# Properties predicted by machine learning for known or invented materials (not first-principles results)

Formula, Space group, Theory, Remark, Highest zone-center phonon [cm⁻¹]
monoclinic MnCo2As2O8, #14, ML-r²SCAN+U, without LO-TO splitting, 870
orthorhombic GdSeO3Cl, #62, ML-r²SCAN, without LO-TO splitting, 877
monoclinic ordered K0.5Rb1.5TaSbO6, #9, ML-r²SCAN, without LO-TO splitting, 875
tetragonal Ta3CN6, #142, ML-r²SCAN, without LO-TO splitting, 1817